# Properties predicted by machine learning for known or invented materials (not first-principles results)

a-Si₂₄.₈Sr₁₀B₅.₂O₄₅N₁₅ by ML-DFT-r2SCAN (remark: a learned potential made the glass) => low-frequency dielectric constant 7.6
amorphous W61Y25Si14 oxynitride with 35% N by ML-DFT-r2SCAN (remark: a learned potential made the glass) => low-frequency dielectric constant 15.4
amorphous Ti40Pb28Nb18La14 oxide by ML-DFT-r2SCAN (remark: a learned potential made the glass) => low-frequency dielectric constant 26.3
a-W₁₀.₃Hf₉.₉Ga₆.₆Zn₆.₃O₆₆.₉ by ML-DFT-r2SCAN (remark: a learned potential made the glass) => low-frequency dielectric constant 13.0
amorphous germanium-arsenic-tellurium (21 at.% Ge, 47 at.% As and 32 at.% Te) by ML-DFT-r2SCAN (remark: a learned potential made the glass) => low-frequency dielectric constant 20.0
amorphous germanium-silicon-tellurium-selenium (24 at.% Ge, 23 at.% Si, 27 at.% Te and 26 at.% Se) by ML-DFT-r2SCAN (remark: a learned potential made the glass) => low-frequency dielectric constant 13.7
a-Si₂₀.₈Al₁₂.₅B₂.₅O₆₄.₂ by ML-DFT-r2SCAN (remark: a learned potential made the glass) => low-frequency dielectric constant 4.82
amorphous germanium-tellurium-selenium (17 at.% Ge, 45 at.% Te and 38 at.% Se) by ML-DFT-r2SCAN (remark: a learned potential made the glass) => low-frequency dielectric constant 16.8
a-Si₂₅.₃Al₆.₄B₆O₄₈.₆N₁₃.₇ by ML-DFT-r2SCAN (remark: a learned potential made the glass) => low-frequency dielectric constant 5.06
a-Zr₁₇.₃Ti₁₆O₆₆.₇ by ML-DFT-r2SCAN (remark: a learned potential made the glass) => low-frequency dielectric constant 26.6
a-Zn₂₂.₁Al₁₀.₆Sn₉.₈O₅₇.₅ by ML-DFT-r2SCAN (remark: a learned potential made the glass) => low-frequency dielectric constant 12.5
a-In₁₅.₂Ga₁₂.₅Si₆.₁Ge₄.₂O₆₂ by ML-DFT-r2SCAN (remark: a learned potential made the glass) => low-frequency dielectric constant 11.4
a-Hf₁₈.₅Ta₁₀.₉Al₂.₆O₆₈.₁ by ML-DFT-r2SCAN (remark: a learned potential made the glass) => low-frequency dielectric constant 18.0
amorphous In0.57Ge0.3Sn0.13O1.715 by ML-DFT-r2SCAN (remark: a learned potential made the glass) => low-frequency dielectric constant 13.7
a-Hf₂₂.₈B₁₃.₄O₆₀N₃.₈ by ML-DFT-r2SCAN (remark: a learned potential made the glass) => low-frequency dielectric constant 13.7
amorphous Mg54Ge21Hf20Si5 oxide by ML-DFT-r2SCAN (remark: a learned potential made the glass) => low-frequency dielectric constant 11.6
a-B₁₈.₉Si₁₅.₄Mg₄.₂O₅₇.₈N₃.₇ by ML-DFT-r2SCAN (remark: a learned potential made the glass) => low-frequency dielectric constant 4.32
amorphous Si56N36Sr8 oxynitride with 41% N by ML-DFT-r2SCAN (remark: a learned potential made the glass) => low-frequency dielectric constant 8.7
amorphous Y83P10Al7 oxide by ML-DFT-r2SCAN (remark: a learned potential made the glass) => low-frequency dielectric constant 16.3
a-La₁₈.₈Ti₁₅.₄Ba₃.₄O₆₂.₄ by ML-DFT-r2SCAN (remark: a learned potential made the glass) => low-frequency dielectric constant 22.1
amorphous Hf85Nb15 oxide by ML-DFT-r2SCAN (remark: a learned potential made the glass) => low-frequency dielectric constant 20.0
amorphous manganese-antimony-tellurium-sulfur (12 at.% Mn, 50 at.% Sb, 11 at.% Te and 27 at.% S) by ML-DFT-r2SCAN (remark: a learned potential made the glass) => low-frequency dielectric constant 32.1
amorphous Zr0.74Mg0.19Ti0.07O1.81 by ML-DFT-r2SCAN (remark: a learned potential made the glass) => low-frequency dielectric constant 22.2
amorphous germanium-arsenic-sulfur (26 at.% Ge, 30 at.% As and 44 at.% S) by ML-DFT-r2SCAN (remark: a learned potential made the glass) => low-frequency dielectric constant 10.5